Estimated by a model fitted to DFT

P4/mmm CoPt(101) on Pm-3m NiAl(111) by surrogate r2SCAN+rVV10 -> work of separation 3.7 J/m²
I4/mmm NbGa3(112) on R-3m Sb(01-15) by surrogate r2SCAN+rVV10 -> work of separation 1 J/m²
Pm-3m Ni3Si(100) on I41/a SrZnF4(001) by surrogate r2SCAN+rVV10 (remark: this method failed a lab check: work of separation) -> work of separation 0.8 J/m²
I4/mcm TiSb2(112) on P63/mmc Ru(10-11) by surrogate r2SCAN+rVV10 -> work of separation 3.7 J/m²
hexagonal Co(10-10)/Al(111) by surrogate r2SCAN+rVV10 -> work of separation 3.8 J/m²
Co(0001)–LiTaO₃(11−20) interface by surrogate r2SCAN+rVV10 (remark: this method failed a lab check: a work of adhesion's change between two substrates) -> work of separation 1.6 J/m²
LaRh(010)/TmTl(100) by surrogate r2SCAN+rVV10 -> work of separation 2 J/m²
P63/mmc Nb2AlC(0001) on P21/c LaVO4(010) by surrogate r2SCAN+rVV10 (remark: this method failed a lab check: work of separation) -> work of separation 2.1 J/m²